Calculated results with some random noise added

[approximate HSE] cubic Y2O3 (Ia-3), Ge on Y's site next to interstitial O (remark: Ge_Y–O_i(-1) is lower with its parts further apart): pair binding energy for (Ge_Y–O_i) (q = -1) formed from Ge_Y (q = +1) + O_i (q = -2) (isolated defects minus complex) = 0.66 eV